Output of a DFT surrogate for materials that may not exist:

With ML-r2SCAN, we obtain for the (0 0 1) surface plane of Cs$_3$Cd$_2$F$_7$ (I4/mmm) a surface energy γ of 0.2 J/m2.

Calculations on Ta$_2$O$_5$-SrO-ZrO$_2$ glass (29.9 mol% Ta$_2$O$_5$ and 28.6 mol% ZrO$_2$, balance SrO) with ML-r2SCAN+rVV10 (remark: a learned potential made the glass) yield a Young's modulus (Y) of 82 GPa.

Calculations on MnNi$_3$Ag$_4$F$_{12}$ (Pnma) with ML-r2SCAN yield an estimated electronic band gap of 1.3 eV.

Calculations on ErCr$_2$Si$_2$ (I4/mmm) with ML-r2SCAN, quasi-harmonic to first order yield a mean linear thermal expansion coefficient at room temperature from r2SCAN of 10 ppm/K.

With an ML model of a learned potential, we obtain for Ge$_{66}$Se$_{34}$ glass a specific mass of 4.7 g cm⁻³.

With ML-r2SCAN, we obtain for Y$_2$Pt (Pnma) a G of 22 GPa.

Calculations on a neutral Sc monovacancy in ScCoNiAl (F$\bar{4}$3m) (Sc-rich) with ML-r2SCAN yield an E$_{form}$ of 2.7 eV.

Calculations on Sb on Se's site in Li7BiSe2 (P63/mmc) (in the growth that favours it most) with ML-r2SCAN+rVV10 with HSE06 band edges (remark: further charges may be stable) yield a formation energy with the Fermi level at midgap of 0.2 eV.

With ML-r2SCAN, we obtain for Pu$_{15}$Ti$_3$Ga$_9$Ge$_2$Au (I$\bar{4}$m2) a formation enthalpy of -0.5 eV atom⁻¹.

With ML-HSE06, we obtain for LiCuNbO$_4$ (Imma) an estimated electronic band gap of 3.5 eV.

Calculations on a film of FeRh(100) [Pm$\bar{3}$m] on MgSiAs$_2$(110) [I$\bar{4}$2d] with ML-r2SCAN+rVV10 (remark: this method failed a lab check) yield a separation work of 2.8 J/m2.

Calculations on Mg vacancy (V$_{Mg}$) diffusion in ordered Mg$_{0.5}$Zn$_{0.5}$Te (R3m) (ion charge: 2, path: the easiest) with ML-r2SCAN+rVV10 on a learned potential's paths yield an E$_m$ of 0.8 eV.